# Properties predicted by machine learning for known or invented materials

Task: estimate the ML-DFT-HSE06 result for ScIn₅GaAl₅OS₁₇ (space group P1).
Answer: predicted energy band gap 3.2 eV

Task: estimate the ML-DFT-HSE06 result for Sr₅EuFeAl(BO₃)₆ (space group P1).
Answer: predicted energy band gap 2.9 eV

Task: estimate the ML-DFT-HSE06 result for Sb₁₅H₁₅ClCuN₃ (space group Cmc2₁).
Answer: predicted energy band gap 0.4 eV

Q: What does ML-DFT-HSE06 give for BaCuGeAsRh₄ (space group C2/m)?
A: The predicted energy band gap is 0.0 eV.